About these data: all values are estimated by a machine-learned model of the named method and are neither calculated nor measured. Some random noise has been added.

For C at a site normally held by Si at the interface that Si(001) forms with Ti2In5 (remark: an idealized interface), the segregation energy (best interface site versus semiconductor bulk, negative values favour pile-up) at the ML-DFT-r2SCAN level of theory is about -1.1 eV.
In ML-DFT-HSE06, the binding energy (positive if they attract) (between neutral defects) associated with an interstitial lithium atom paired with barium incorporated on the zinc sublattice in zinc-blende ZnS is 0.9 eV.
For an extra Fe atom between lattice sites added to a vacancy whose nearest neighbours include one Bi in diamond-cubic Ge (Fd-3m) (remark: all defects neutral), the incremental interstitial binding energy at the ML-DFT-HSE06 level of theory is 3.11 eV.
Note that the ML-DFT-r2SCAN interfacial segregation energy for one Mg atom in place of a host Ge atom at the boundary between Ge(110) and a film of Fe (remark: an idealized interface) is about -1.62 eV.
As for a monovacancy with one Bi and three Be substituted in its first shell in diamond cubic Si (Fd-3m), the total neutral-cluster binding energy with ML-DFT-HSE06 comes out at 6.6 eV.
